Surrogate-model predictions

Crystal, Space group, System, Functional, Result
ZrO2, P21/c, "Co_i [+1], monoclinic", ML-r2SCAN, migration barrier 2.8 eV
BeO, -, "C_O + V_O complex in charge state -2, wurtzite", ML-estimated r2SCAN, energy barrier for diffusion (excluding formation) 5.02 eV
BN, F-43m, "Lu on B moving with a neighbouring V_B, q = -3, zinc-blende", estimated r2SCAN, migration barrier 3.74 eV
GaN, -, "Ni on interstitial sites carrying total charge +1, wurtzite", surrogate r2SCAN, activation energy for migration 0.88 eV
Sc2O3, Ia-3, "La hopping via vacancies, bixbyite, on Sc's site, paired with a vacancy of Sc, charge -3", ML-predicted r2SCAN, energy barrier for diffusion (excluding formation) 2.78 eV
Ga2O3, -, "As_int with charge +1, β-phase", ML-estimated HSE06, long-range migration barrier 0.64 eV
3C-SiC, -, vacancy-mediated Ta_Si (V_Si partner) [+1], ML-predicted r2SCAN, migration barrier 4.85 eV
tungsten disulfide (WS2), "P63/mmc, hexagonal", "diffusion of interstitial vanadium, bulk 2H, neutral", ML-estimated r2SCAN, migration barrier 1.25 eV
HfO2, -, "+3 state of N(O) diffusing via V(O), polar orthorhombic", ML-r2SCAN, migration barrier 1.18 eV
germanium, -, Br(Ge) diffusing via V(Ge) in charge state +2, ML-estimated HSE06, diffusion barrier 1.59 eV
CaF2, Fm-3m, "Zr migration by the interstitial mechanism, fluorite-type, charge +4", ML-estimated r2SCAN, migration barrier 2.92 eV
AlN, -, "interstitially diffusing Ti [+4], wurtzite", surrogate HSE06, rate-limiting migration barrier 2.02 eV